# ML estimates for real and hypothetical materials (not first-principles results)

[ML-r2SCAN+rVV10] MgAg6Br8 (Fm-3m, #225): effective mass of electrons = 0.24 mₑ
[ML-DFT (r2SCAN)] CdHg2H6(1 0 1) surface (Cmce, #64): surface formation energy = 0.1 J m⁻²
[ML-hybrid DFT (HSE06)] SrAgScS3 (P21/c), interstitial Sr (remark: further charges may be stable): (1+/0) defect level above the top of the valence band = 1.9 eV
[ML-r2SCAN+rVV10] amorphous Si54Ni46 oxynitride with 43% N (remark: a learned potential made the glass): E = 125 GPa
[ML-r2SCAN with HSE06 band edges] Cu2Sb/6H-SiC(000-1) (remark: this method failed a lab check): Schottky barrier height for electrons = 1.7 eV
[ML-r2SCAN+rVV10] MgZn2O3 (Pmmn, #59): elastic shear modulus = 80 GPa
[ML-DFT (r2SCAN)] Y2TeS (R3m, #160): ρ(300 K) = 60 μΩ-cm
[ML-DFT (r2SCAN)] a-SiO2/a-HfO2 (oxide layer: 50% Sn + 50% Sm) (remark: a learned potential made the glass; this method failed a lab check; the HfO2 is largely crystalline): gate threshold voltage shift = -0.26 V
[ML-r2SCAN+rVV10] Se(10-10) on SrY2O4(001) (remark: this method failed a lab check): interfacial work of separation = 0.5 J m⁻²
[ML-hybrid DFT (HSE06)] a-Al0.67Si0.25Sr0.08O1.359N0.151 (remark: a learned potential made the glass): estimated band gap Eg including band-tail states = 4.6 eV
[ML-DFT (r2SCAN)] RbKBaCu (P-3m1), (01-12) surface: electron work function = 2.2 eV
[ML-r2SCAN and r2SCAN+rVV10] AlScTe3 (P2/c, #13): electronic contribution to the dielectric constant = 8